Within ML-HSE06 hybrid DFT, the (001) surface of YAuOS (space group P2221) (from the bulk band edges) is found to have an ionization energy of 6.8 eV. amorphous Mg₀.₆₃Al₀.₃Ca₀.₀₇O₀.₉₅N₀.₁₃ was studied in ML-r2SCAN meta-GGA (remark: a learned potential made the glass), where its static dielectric constant equals 10. amorphous Si₀.₆Al₀.₄O₀.₆₄N₀.₇₈ was studied in ML-r2SCAN with HSE06's shift (remark: a learned potential made the glass; this method failed a lab check), where its predicted Tauc gap equals 5.0 eV. Within ML-r2SCAN+rVV10 with HSE06 band edges, a Ni-on-Ag substitution (Ni(Ag)) in Ag₂GeSSe₂ (space group #36) (remark: further charges may be stable) is found to have a transition level above valence band (0/-1) of 1.2 eV. Ni3Sc on amorphous ZrO2 was studied in ML-r2SCAN meta-GGA (remark: a learned potential made the glass), where its unrelaxed work of separation equals 3.3 J/m². Fe and Mg on each other's sites in MgFe2O4 (space group Fd-3m) (charge: 0) was studied in ML-r2SCAN+U, where its energy to exchange two nearby atoms equals 0.6 eV. Within ML-r2SCAN+rVV10, amorphous Ni71Ti23Si6 oxide (remark: a learned potential made the glass) is found to have a density of 4.9 g/cm³. Within ML-r2SCAN meta-GGA, amorphous W₄₈Mo₃₆B₁₆ (remark: a learned potential made the glass; the modulus is about 15% above a fully relaxed glass's) is found to have a Young's modulus of 230 GPa. The (11-22) surface of V2Be3Ge (space group P63/mmc) was studied in ML-r2SCAN meta-GGA, where its surface energy equals 2.4 J/m². The (20-1) face of RhS₆Ta₂ (space group #12) was studied in ML-r2SCAN+rVV10, where its surface energy equals 0.2 J/m². The (010) surface of CuGaYPSe6 (space group Cc) was studied in ML-r2SCAN meta-GGA, where its ionization energy equals 5.5 eV. Within ML-r2SCAN+rVV10, the I4/m Zr₅Te₄(110)/P6₃/m Si₃N₄(0001) interface (remark: this method failed a lab check) is found to have a work of separation of 1.7 J/m².